crystal	symmetry	theory	valence-band spin-splitting coefficient α [eV Å]
C16H14IN3Cs2	P1	ML-r2SCAN + spin-orbit coupling	0.106
CaIrH6	R-3m	ML-r2SCAN + spin-orbit coupling	0.000
SrPbSiO4	P21/m, monoclinic	ML-r2SCAN + spin-orbit coupling	0.000
K2Pb(TeO3)2	R-3m	ML-r2SCAN + spin-orbit coupling	0.000
C7H12Cl2O	P-1, triclinic	ML-r2SCAN + spin-orbit coupling	0.000
K3Bi2SbTe6	Pc, monoclinic	ML-r2SCAN + spin-orbit coupling	0.559
PtGe2Te2S2	C2/m, monoclinic	ML-r2SCAN + spin-orbit coupling	0.000
YRhH6	R-3m, rhombohedral	ML-r2SCAN + spin-orbit coupling	0.000
C16H22Cl2N2	P212121, orthorhombic	ML-r2SCAN + spin-orbit coupling	0.063
Ge36H26Cl2N2O8	P-1, triclinic	ML-r2SCAN + spin-orbit coupling	0.000
LiBaAlAs2	C2/m, monoclinic	ML-r2SCAN + spin-orbit coupling	0.000
YbI2	P-3m1, trigonal	ML-r2SCAN + spin-orbit coupling	0.000
Ba5PtSe4	I4/mmm, tetragonal	ML-r2SCAN + spin-orbit coupling	0.000
Th3PoO8	Cm, monoclinic	ML-r2SCAN + spin-orbit coupling	0.166
Sr4CeTh3P8	R-3m, rhombohedral	ML-r2SCAN + spin-orbit coupling	0.000
KGaIn2Cl8	R-3, rhombohedral	ML-r2SCAN + spin-orbit coupling	0.000
K2Mg2TeO6	C2/m, monoclinic	ML-r2SCAN + spin-orbit coupling	0.000
KHfF5	Cmce, orthorhombic	ML-r2SCAN + spin-orbit coupling	0.000
GeB2Se4	Cccm, orthorhombic	ML-r2SCAN + spin-orbit coupling	0.000
Na3Y8Ag21Pd8O32	P-1, triclinic	ML-r2SCAN + spin-orbit coupling	0.000
C18H20Cl8O2Pt	P-1, triclinic	ML-r2SCAN + spin-orbit coupling	0.000
Ge17H13FP2OS	P-1, triclinic	ML-r2SCAN + spin-orbit coupling	0.000
Pb5H2Br2S3	P21/c, monoclinic	ML-r2SCAN + spin-orbit coupling	0.000
RbCd4P3	Cm	ML-r2SCAN + spin-orbit coupling	0.140